Estimates, from a fitted model

# ML-estimated refractive index; ML-estimated thermal conductivity [W/mK]; ML-estimated mean atomic volume [Å³]; ML-estimated band gap [electronvolts]
barium arsenide | 3.43 0.89 36.7 0.9
FeC3O3 | 1.79 5.5 14.56 3.4
Lu1.98Yb0.02O3 | 1.93 9.5 14.09 5.7
TcLa3O8 | 2.15 2.31 14.63 1.9
CdSrI2Br2 | 1.99 0.444 35.0 3.7
AgVO5S | 1.93 1.30 12.65 2.2
Li2TeS4 | 2.59 1.30 21.4 2.0
Mg0.056Hf0.0112C0.0448Al0.888N | 2.12 12.3 10.75 5.4
Al0.2In0.8As | 3.42 6.8 26.6 0.8
Tb3SbO6 | 2.07 1.70 14.89 3.4
NaBaHSeO5 | 1.64 1.31 14.12 4.6
lanthanum sulfide iodide | 2.34 1.03 32.1 3.5
NaGdW2O8 | 2.02 2.93 12.81 4.6
CsNbAs2O8 | 1.79 2.19 17.05 3.7
CsAlGeO4 | 1.62 2.49 17.23 6.0
BeSnAs2 | 3.55 11.1 21.8 1.2